Task: estimate the ML-r2SCAN+rVV10 with HSE06 band edges result for P42/mnm IrO2(100) on I-42m Cu2CdSiTe4(110) (remark: this method failed a lab check).
Answer: Ec − EF at the interface 0.82 eV

Task: estimate the ML-r2SCAN+rVV10 with HSE06 band edges result for I41/amd Sn(110) on I4/mmm Bi2O2Te(101) (remark: this method failed a lab check).
Answer: Ec − EF at the interface -0.48 eV

Q: What does ML-r2SCAN+rVV10 with HSE06 band edges give for a bcc Nb(100) contact on trigonal CaMg2N2(0001) (remark: this method failed a lab check)?
A: The Ec − EF at the interface is 1.14 eV.

Task: estimate the ML-r2SCAN+rVV10 with HSE06 band edges result for a fcc Ag(110) contact on wurtz-stannite Cu2HgSiSe4(010) (remark: this method failed a lab check).
Answer: Ec − EF at the interface 0.07 eV

Task: estimate the ML-r2SCAN+rVV10 with HSE06 band edges result for a cubic HfN(100) contact on rhombohedral CuRhO2(01-12) (remark: this method failed a lab check).
Answer: Ec − EF at the interface 1.02 eV

Q: What does ML-r2SCAN+rVV10 with HSE06 band edges give for a B2 HoMg(110) contact on hexagonal CdSe(0001)A (remark: this method failed a lab check; 4f levels left out)?
A: The Ec − EF at the interface is -0.23 eV.

Task: estimate the ML-r2SCAN+rVV10 with HSE06 band edges result for a bcc Na(100) contact on orthorhombic ZnSiN2(010), lattice match 2 (remark: this method failed a lab check).
Answer: Ec − EF at the interface 2.11 eV

Task: estimate the ML-r2SCAN+rVV10 with HSE06 band edges result for Pnma HfSi(001) on F-43m LuNiSb(110) (remark: this method failed a lab check).
Answer: Ec − EF at the interface 0.19 eV

Task: estimate the ML-r2SCAN+rVV10 with HSE06 band edges result for a body-centered tetragonal In(101) contact on orthorhombic AlInN2(010) [wurtzite (10-10)] (remark: this method failed a lab check).
Answer: Ec − EF at the interface 0.64 eV

Q: What does ML-r2SCAN+rVV10 with HSE06 band edges give for P-6m2 WC(10-10) on P-421m BaS3(100) (remark: this method failed a lab check)?
A: The Ec − EF at the interface is 1.37 eV.

Q: What does ML-r2SCAN+rVV10 with HSE06 band edges give for a fcc Rh(100) contact on rhombohedral BaTiO3(11-20) (remark: this method failed a lab check)?
A: The Ec − EF at the interface is 0.46 eV.

Q: What does ML-r2SCAN+rVV10 with HSE06 band edges give for a cubic ThN(111) contact on cubic ZnGa2O4(110), lattice match 3 (remark: this method failed a lab check)?
A: The Ec − EF at the interface is 0.34 eV.

Q: What does ML-r2SCAN+rVV10 with HSE06 band edges give for Fm-3m Cu(111) on Fm-3m CaS(100) (remark: this method failed a lab check)?
A: The Ec − EF at the interface is 0.86 eV.

Q: What does ML-r2SCAN+rVV10 with HSE06 band edges give for a β-Ta2N(0001) contact on cubic Li2AgSb(110) (remark: this method failed a lab check)?
A: The Ec − EF at the interface is 0.65 eV.

Task: estimate the ML-r2SCAN+rVV10 with HSE06 band edges result for a hexagonal Zr(10-11) contact on cubic InSb(110) (remark: this method failed a lab check).
Answer: Ec − EF at the interface -0.21 eV

Task: estimate the ML-r2SCAN+rVV10 with HSE06 band edges result for a hexagonal WN(10-10) contact on tetragonal InGaP2(112) [zincblende (110)] (remark: this method failed a lab check).
Answer: Ec − EF at the interface 0.82 eV